Output of a DFT surrogate for known or invented materials.

We ran ML-r2SCAN with HSE06 band edges on the Pd_Sr defect in Sr(SCN)₂ [C2/c] (remark: further charges may be stable) and found that its transition level above valence band (0/-1) is 2.63 eV.
When O vacancy in Cu5MgO8 [P21/c] is calculated with ML-HSE06 hybrid DFT (remark: further charges may be stable), the transition level above valence band (0/-1) is 1.09 eV.
We ran ML-r2SCAN with HSE06 band edges on the Vac_O defect in Sr₄CdO₅ [Pmn2₁] (remark: further charges may be stable) and found that its transition level above valence band (0/-1) is 3.41 eV.
When Be on B's site in Ca3BN3 [P4/mmm] is calculated with ML-HSE06 hybrid DFT (remark: further charges may be stable), the transition level above valence band (0/-1) is 0.00 eV.
We ran ML-r2SCAN with HSE06 band edges on the Pᵢ defect in Zn₃Fe₂Ge₃P₁₀ [I-42d] (remark: further charges may be stable) and found that its transition level above valence band (0/-1) is 0.98 eV.
We ran ML-r2SCAN with HSE06 band edges on Rh on O's site in ZnPt3O6 [Cmmm] (remark: further charges may be stable) and found that its transition level above valence band (0/-1) is 0.33 eV.
We ran ML-r2SCAN with HSE06 band edges on Sr on In's site in SrIn2O4 [Cmcm] (remark: further charges may be stable) and found that its transition level above valence band (0/-1) is 1.02 eV.
We ran ML-r2SCAN with HSE06 band edges on the N_Se defect in enargite-type Cu₃PSe₄ (remark: further charges may be stable) and found that its transition level above valence band (0/-1) is 0.03 eV.
When the Ge_P defect in P [Cmce] is calculated with ML-HSE06 hybrid DFT (remark: further charges may be stable), the transition level above valence band (0/-1) is 0.03 eV.
When the O_Cl defect in LaOCl [P2₁/c] is calculated with ML-r2SCAN with HSE06 band edges (remark: further charges may be stable), the transition level above valence band (0/-1) is 1.93 eV.
We ran ML-HSE06 hybrid DFT on B on Ga's site in GaAl3O6 [R-3] (remark: further charges may be stable) and found that its transition level above valence band (0/-1) is 6.48 eV.
When the Tiᵢ defect in CaTiO₃ [P-1] is calculated with ML-HSE06 hybrid DFT (remark: further charges may be stable), the transition level above valence band (0/-1) is 5.15 eV.